Surrogate-model predictions

formula & theory & remark & work of separation [J/m²] \\
\hline
tetragonal BaNb$_{7}$O$_{9}$(001) on top of tetragonal Ti$_{4}$O$_{5}$(001) & surrogate r2SCAN+rVV10 & - & 1.39 \\
orthorhombic Si$_{2}$N$_{2}$O(110) on top of rhombohedral BaNiF$_{6}$(10$\bar{1}$0) & surrogate r2SCAN+rVV10 & - & 1.78 \\
cubic Si(110) on top of tetragonal BaMoO$_{4}$(001) & surrogate r2SCAN+rVV10 & - & 1.04 \\
I41/amd Sn(100) on I4/mcm CuAl2(110) & surrogate r2SCAN+rVV10 & - & 1.39 \\
A15 Nb$_{3}$Au(100) on top of cubic Ir(100) & surrogate r2SCAN+rVV10 & - & 6.24 \\
spinel ZnCr$_{2}$O$_{4}$(100) on top of cubic RbAu(100) & surrogate r2SCAN+rVV10 & - & 1.83 \\
monoclinic TiS$_{3}$(10$\bar{1}$) on top of hexagonal Na$_{3}$Sb(10$\bar{1}$0) & surrogate r2SCAN+rVV10 & - & 0.54 \\
hexagonal WC(10$\bar{1}$1) on top of cubic Na$_{2}$S(110) & surrogate r2SCAN+rVV10 & this method failed a lab check: work of separation & 1.13 \\
Fd-3m LaPt2(111) on Fm-3m CoSi2(111) & surrogate r2SCAN+rVV10 & - & 2.85 \\
cubic Mo$_{3}$Si(100) on top of hexagonal YB$_{2}$(10$\bar{1}$1) & surrogate r2SCAN+rVV10 & - & 4.18 \\
monoclinic MoO$_{2}$(010) on top of cubic ScPd$_{3}$(100) & surrogate r2SCAN+rVV10 & - & 2.47 \\
InSb(100) deposited on K2PtCl6(100) & surrogate r2SCAN+rVV10 & - & 0.41 \\
Li(110) deposited on NiGe(011) & surrogate r2SCAN+rVV10 & this method has passed no lab check, and failed one on pairs that react & 2.28 \\
Pnma Ni2Ge(101) on P42/mnm SnO2(110) & surrogate r2SCAN+rVV10 & this method failed a lab check: work of separation & 1.53 \\
δ-Ni$_{2}$Si(100) on top of hexagonal Ru(10$\bar{1}$0) & surrogate r2SCAN+rVV10 & - & 4.51 \\
α-CdP$_{2}$(100) on top of hexagonal BN(0001) & surrogate r2SCAN+rVV10 & - & 0.29 \\